This document contains no calculations or measurements, only machine-learned estimates of what each named method would give. Some random noise has been added.

As for the Mnᵢ–Mo_Hf pair in o-hafnium oxide (Pca2₁), the E_bind (neutral defects, energy released on pairing) with estimated HSE comes out at about 5.8 eV.
The short answer is that the estimated HSE Eb (energy cost of separating the pair) for neutral defects for a defect pair of C on the As site and the Fe interstitial in zinc-blende AlAs is 1.6 eV.
Estimated HSE binding energy E_b (positive = bound) for neutral pair from neutral constituents for the Br–Ti complex (BrO–TiIn) in cubic In2O3: 0.4 eV.
The binding energy of the complex for neutral pair from neutral constituents (positive means attraction) that estimated HSE assigns to a H dopant on an As site neighboring a H dopant on an As site in zinc-blende boron arsenide is 0.56 eV.
The entry for a vacancy of B next to Na on B's site in BN (F-43m) records the estimated HSE E_bind (neutral defects, positive = bound) as about 1.6 eV.
Going by estimated HSE, the binding energy (positive if they attract) (between neutral defects) for interstitial Cl paired with P on the O site in tetragonal SrTiO3 should be about 2.0 eV.
If estimated HSE is used for a Bi–Ta defect pair (Bi$_{Ga}$–Ta$_{i}$) in Ga1 N1, the resulting pair binding energy for neutral defects (energy cost of separating the pair) is 1.04 eV.
For the ruthenium-fluorine pair (Ru_i–F_N) in c-BN, the binding energy (positive if they attract) (between neutral defects) expected from estimated HSE is 2.00 eV.
Note on a Cl–Ru defect pair (Cl_O–Ru_Al) in rhombohedral lanthanum aluminate: binding energy (positive if they attract) (between neutral defects) with estimated HSE is about 0.85 eV.
At the estimated HSE level, the pair binding energy for neutral defects (> 0 is attractive) for a substitutional B impurity at the Zn site neighboring the Ag interstitial in zinc-blende ZnSe (F-43m) is 0.62 eV.
The value we adopt for the estimated HSE binding energy (positive if they attract) (between neutral defects) of Br on O's site next to Ni on Hf's site in monoclinic HfO2 (P21/c) is 6.2 eV.
According to estimated HSE, the E_bind (positive if bound) for neutral pair from neutral constituents for As on O's site next to interstitial Ta in Si2N2O (Cmc21) equals 4.4 eV.
Density functional theory with estimated HSE puts the complex binding energy (positive means attraction) for neutral pair from neutral constituents for the sodium–vacancy complex (Na_i–V_Cd) in zincblende CdTe at 2.36 eV.
For the binding energy of the complex (isolated defects minus complex) for neutral pair from neutral constituents for C on Zn's site next to interstitial Sc in wurtzite ZnO (P63mc), the estimated HSE value is 2.6 eV.
